| compound | space group | functional | remark | result |
|---|---|---|---|---|
| monoclinic Sc4CoPd | #15 | ML-DFT (r2SCAN) | - | bulk modulus 77 GPa |
| glassy La–Al–Si–O (19.2 at.% La, 11.5 at.% Al, 7.7 at.% Si and 61.5 at.% O) | - | ML-DFT (r2SCAN) | a learned potential made the glass | per-atom formation energy -3.42 eV/atom |
| Pt3Sn(111)/single-layer SnSe junction | - | ML-r²SCAN+rVV10 | - | Wad (unrelaxed) 1.59 J m-2 |
| tetragonal Ba2H2Te | #139 | ML-hybrid DFT (HSE06) | - | predicted band gap Eg 2.41 eV |
| TiAl(101) on a CoSi(110) (FeSi type) substrate | - | ML-r²SCAN+rVV10 | this method failed a lab check | W_sep 3.43 J m-2 |
| 1T-TaSe2/single-layer GaTe junction | - | ML-r²SCAN+rVV10 with HSE06 band edges | this method failed a lab check | barrier height ΦBn 1.27 eV |
| Ti(10-11)/single-layer PtSe2 junction | - | ML-r²SCAN+rVV10 | - | Wad (unrelaxed) 5.02 J m-2 |
| monoclinic Rh2PdPt6 | #12 | ML-DFT (r2SCAN) | - | shear elastic modulus 90 GPa |